Predictions of a model fitted to DFT for known or invented materials (not simulated directly)

With ML-r2SCAN, we obtain for amorphous Si54Sc46 oxynitride with 22% N (remark: a learned potential made the glass) a predicted bandgap with tail states of 3.33 eV. Calculations on the cubic RbF(100)/cubic ZnCr$_2$O$_4$(100) interface with ML-r²SCAN+rVV10 (remark: this method failed a lab check) yield a work of separation per unit area of 0.91 J m-2. With ML-r²SCAN with HSE06 band edges, we obtain for a La vacancy defect (Vac$_\text{La}$) in trigonal LaSbSiO$_6$ (#163) (remark: further charges may be stable) an ε(-/0) − E$_v$ of 1.49 eV. Calculations on TiC in contact with AlGaAs$_2$(001) with ML-r2SCAN yield an interfacial energy γ of 0.78 J m-2.